These notes report only estimates from a machine-learned model of what the named methods would give, not calculations or measurements. Some random noise has been added.

Based on ML-r2SCAN+rVV10, the impurity-modified work of separation for the Cr(110)-on-rock salt-type NaF(001) interface carrying 6.4 atoms of Mg per square nanometre (remark: this method failed a lab check: a work of adhesion's change between two substrates) is estimated at about 0.7 J/m².
The neutral-pair binding energy obtained with ML-HSE06 for the Ag-on-In substitution next to Cr on the In sublattice in zinc-blende InP is 0.5 eV.
For a single Zn interstitial in the first coordination shell of H occupying one O site in wurtzite BeO, we find the ML-HSE06 neutral-pair binding energy (positive when the pair is more stable than its separate neutral parts) to be about 3.65 eV.
Density functional theory with ML-r2SCAN puts the segregation energy per dopant atom for the Ag_i defect located at the SiGe(001)/ScGe boundary (remark: an idealized interface) at -1.44 eV.
With ML-HSE06, the pair dissociation energy (energy needed to split the neutral pair into isolated neutral defects) for a single Sb atom replacing O next to F occupying one O site in HfZrO4 is 2.13 eV.
ML-HSE06 puts the neutral complex binding energy for the Pd_Si substitutional defect directly beside interstitial Fe in SiGe, ordered as zinc blende (the real alloy is random) at 1.7 eV.
The predicted neutral-interstitial binding energy for a complex of one vacancy and one Al on adjoining lattice sites in silicon with interstitial Cu attached, using ML-HSE06, is 2.9 eV.
The table lists the ML-HSE06 binding energy (separated minus paired, all defects neutral) for an extra H atom between lattice sites as a nearest neighbour of a single C atom replacing Be in BeO (P63mc) as about 1.9 eV.
If you need the pairwise binding energy for a complex of Mn substituting for Si and Be on the Si sublattice at nearest-neighbour separation in Si3N4 (remark: all defects neutral), ML-HSE06 gives 2.2 eV.
We report the ML-HSE06 neutral-pair binding energy for AlAs (F-43m) with substitutional Zr on the Al site sitting right next to the Pd_Al substitutional defect as 0.97 eV.
